Output of a DFT surrogate for materials that may not exist.

Formula; Symmetry; System; Method; Result
Mg2RhZn9; P4/mmm; -; ML-DFT (r2SCAN); DOS at the Fermi level 0.278 per eV per atom
HfTi2S2O4; Cm, monoclinic; at T = 300 K; ML-DFT (r2SCAN); median free path of the heat carriers 51 nm
Be4Co5SiB4; P4/mbm; -; ML-DFT (r2SCAN); smallest intraband plasma frequency 2.48 eV
Ca2AgZn3; Fmmm; -; ML-DFT (r2SCAN); absorptive part of the interband relative permittivity at 1 eV 19.6